Learned estimates of DFT results for known or invented materials (not first-principles results)

[ML-HSE06] BeCdSi2P4 (I-42m), phosphorus-site vacancy (remark: further charges may be stable): (+1/0) thermodynamic transition level below the conduction band edge = 0.9 eV